Estimates for ideal, clean interfaces

We ran ML-r²SCAN+rVV10 on the LaH2(110)/NiB(110) interface and found that its work of separation W_sep is 2.76 J/m^2. We ran ML-r²SCAN+rVV10 on the Ni3S2(10-11)/Bi2MoO6(110) interface (remark: this method failed a lab check: work of separation) and found that its work of separation W_sep is 0.76 J/m^2. We ran ML-r²SCAN+rVV10 on the Hf2Ge(211)/TaN(10-11) (P-6m2) interface and found that its work of separation W_sep is 3.69 J/m^2. We ran ML-r²SCAN+rVV10 on the Hf(10-10)/Ag(100) interface and found that its work of separation W_sep is 2.82 J/m^2. We ran ML-r²SCAN+rVV10 on the ZrRh3(110)/BaGeO3(001) interface (remark: this method failed a lab check: work of separation) and found that its work of separation W_sep is 1.56 J/m^2. When the LaZn(111)/Ta2Te3(20-1) interface is calculated with ML-r²SCAN+rVV10, the work of separation W_sep is 1.33 J/m^2. When Pm-3m LaCd(110) on C2/m Al2O3(100) is calculated with ML-r²SCAN+rVV10 (remark: this method failed a lab check: work of separation), the work of separation W_sep is 0.87 J/m^2. We ran ML-r²SCAN+rVV10 on the VH2(111)/Cu(100) interface and found that its work of separation W_sep is 2.6 J/m^2. When V(110) on YAlO3(010) is calculated with ML-r²SCAN+rVV10 (remark: this method failed a lab check: a work of adhesion's change between two substrates), the work of separation W_sep is 3.09 J/m^2. We ran ML-r²SCAN+rVV10 on the GeAsSe(001)/AgTcO4(001) interface and found that its work of separation W_sep is 0.35 J/m^2. When the K2HgO2(001)/Si(111) interface is calculated with ML-r²SCAN+rVV10, the work of separation W_sep is 0.44 J/m^2. We ran ML-r²SCAN+rVV10 on the V2AlC(0001)/HgIn(11-20) interface and found that its work of separation W_sep is 2.76 J/m^2. When Pmmn Cu3Sn(100) on Pnnm FeP2(010) is calculated with ML-r²SCAN+rVV10 (remark: this method failed a lab check: work of separation), the work of separation W_sep is 2.36 J/m^2. We ran ML-r²SCAN+rVV10 on the TaP(001)/CoSn(10-10) interface and found that its work of separation W_sep is 4.02 J/m^2. We ran ML-r²SCAN+rVV10 on the Ti(10-11)/Ir2Si(100) interface and found that its work of separation W_sep is 6.35 J/m^2. When the Ag(111)/SrCl2(110) interface is calculated with ML-r²SCAN+rVV10 (remark: this method failed a lab check: work of separation), the work of separation W_sep is 0.47 J/m^2. We ran ML-r²SCAN+rVV10 on the BaPd(010)/Ti(0001) interface and found that its work of separation W_sep is 2.05 J/m^2. When the HfSe2(0001)/BaS(100) interface is calculated with ML-r²SCAN+rVV10, the work of separation W_sep is 0.39 J/m^2. We ran ML-r²SCAN+rVV10 on the Pt(111)/Zr3GeO8(101) interface (remark: this method failed a lab check: work of separation) and found that its work of separation W_sep is 1.59 J/m^2. When the Ir2P(100)/HfIr3(111) interface is calculated with ML-r²SCAN+rVV10, the work of separation W_sep is 5.33 J/m^2. When P-6m2 WN(10-10) on P63/mmc Ti3Al(10-10) is calculated with ML-r²SCAN+rVV10, the work of separation W_sep is 3.66 J/m^2. We ran ML-r²SCAN+rVV10 on the AlSb(110)/CuAlS2(110) interface and found that its work of separation W_sep is 0.59 J/m^2. We ran ML-r²SCAN+rVV10 on Im-3m Ra(100) on I4/mmm Ba4Sb2O(001) (remark: this method failed a lab check: work of separation) and found that its work of separation W_sep is 0.66 J/m^2. We ran ML-r²SCAN+rVV10 on P63/mmc Hf3Al3C5(0001) on P-62m Pd2Si(10-10) and found that its work of separation W_sep is 3.25 J/m^2. We ran ML-r²SCAN+rVV10 on Fm-3m ZrN(100) on Fm-3m Co(110) and found that its work of separation W_sep is 2.64 J/m^2. When the Pb(111)/KDyS2(10-11) interface is calculated with ML-r²SCAN+rVV10 (remark: this method failed a lab check: work of separation), the work of separation W_sep is 0.45 J/m^2. We ran ML-r²SCAN+rVV10 on P-31c Ti6O(10-10) on Pnma Sr2Si(100) (remark: this method failed a lab check: work of separation) and found that its work of separation W_sep is 1.84 J/m^2. We ran ML-r²SCAN+rVV10 on the CoSi2(111)/Si2N2O(010) interface (remark: this method failed a lab check: work of separation) and found that its work of separation W_sep is 2.04 J/m^2. When the Pt(111)/Ba5Ta4O15(0001) interface is calculated with ML-r²SCAN+rVV10 (remark: this method failed a lab check: work of separation), the work of separation W_sep is 0.71 J/m^2. When the MgAl2O4(110)/Li2Se(110) interface is calculated with ML-r²SCAN+rVV10, the work of separation W_sep is 1.24 J/m^2. We ran ML-r²SCAN+rVV10 on the GaP(111)A/GeSe(100) interface and found that its work of separation W_sep is 0.72 J/m^2. When the NbAs(001)/BeS(100) interface is calculated with ML-r²SCAN+rVV10 (remark: this method failed a lab check: work of separation), the work of separation W_sep is 2.73 J/m^2.